rhombohedral LiTa₂SbTe₅ [#146] | ML-r2SCAN shifted to the HSE06 gap | index of refraction n for 589 nm light 4.14
triclinic Te₂H₆OS [#1] | ML-r2SCAN+rVV10 | elastic stiffness C66 6.8 GPa
orthorhombic Mn₂VCrFeIr [#74] | ML-r2SCAN | T_D 423 K
monoclinic Lu(NO₃)(OH)₂ [#4] | ML-r2SCAN+rVV10 shifted to the HSE06 gap | direct contribution to the absorption coefficient at 589 nm 0.0 per μm
hexagonal BaTa₈InSi₂C₄ [#188] | ML-r2SCAN | solar absorptance at zero transmittance 44.8 %
C14H16O3S [P-1] | ML-r2SCAN | hole density-of-states effective mass 9.3 m_0
trigonal YAu₂VO₄ [#164] | ML-r2SCAN | α_e 18.7 Å³ per formula unit
orthorhombic V₄Mn₃Co [#47] | ML-r2SCAN | interband part of Im ε(ω) at a photon energy of 2 eV 21.2